# Approximate values from a learned model for real and hypothetical materials

ML-r2SCAN+rVV10 run on In₂MnMo₃N₆ in R3m finished: shear modulus G = 103 GPa
ML-r2SCAN run on Ca₂O₈Pt₃ in C2/m finished: K0 = 131 GPa
ML-r2SCAN run on CaY₂ in P3̄m1 finished: estimated Eg = 0.00 eV
ML-r2SCAN with HSE06's shift run on melt-quenched amorphous B₀.₅₅Si₀.₂₆Al₀.₁₉O₁.₁₁N₀.₃₅ (remark: a learned potential made the glass; this method failed a lab check) finished: estimated Tauc gap = 5.61 eV
ML-r2SCAN run on Al₃NbO₁₄Se₄ in P2₁/c finished: r2SCAN-calculated ε_inf = 3.67
ML-r2SCAN run on LaPd₇Sb₂ in I4/mmm finished: formation enthalpy = -0.58 eV atom⁻¹
ML-r2SCAN run on AlSrZn(013) surface in Pnma finished: vacuum work function = 2.93 eV
ML-r2SCAN run on Co in Fm3̄m, dilute-limit Cu incorporation finished: enthalpy of dissolution of the solute from its elemental form = 0.46 eV
ML-r2SCAN+rVV10 run on Cl₃FU in C2/m finished: effective mass of a hole (m*h) = 17.5 m_0
ML-r2SCAN+rVV10 with HSE06 band edges run on tetragonal PrOBr(001)/tetragonal InPS₄(100) interface (remark: 4f levels left out) finished: valence band step from InPS₄ to PrOBr = -0.21 eV
ML-r2SCAN with HSE06 band edges run on GeO₃Sr in Cmcm, Cr replacing Sr (remark: further charges may be stable) finished: transition level ε(1+/0) measured from the VBM = 2.97 eV
ML-r2SCAN+rVV10 with HSE06 band edges run on Sc(0001) in contact with orthorhombic perovskite-type CaSnO₃(001) finished: n-type SBH = 0.10 eV